Values estimated by a neural network for materials that may not exist (not first-principles results):

Compound  Space group  Theory  Result
VZnCdN3  C2/c  ML-DFT-HSE06  Δn 0.265
monoclinic K₅TaO₅  #15  ML-DFT-r2SCAN  averaged LO-phonon energy ELO 43.8 meV
La2Zr3Ti3Co3Ni5Pt2  I4/mmm  ML-DFT-r2SCAN  bulk resistivity × electron mean free path 21.1 ×10⁻¹⁶ Ω m²
monoclinic Li₂ZnMo₂O₈  #5  ML-r2SCAN + SOC  r2SCAN band gap with spin-orbit coupling 3.65 eV
monoclinic MoO₂Cl₂  #9  ML-r2SCAN+rVV10 and r2SCAN  averaged LO-phonon energy ELO 65.2 meV
rhombohedral La₂GeCl₂  #166  ML-r2SCAN+rVV10  specific heat at constant volume at 298 K 0.286 J/g·K
orthorhombic LaNi₂In₅  #71  ML-DFT-r2SCAN  product of bulk resistivity and mean free path (ρ0λ) along the optimal axis 15.4 ×10⁻¹⁶ Ω m²
tetragonal NiCuAu₆  #139  ML-DFT-r2SCAN  interband ε2 at 0.5 eV 68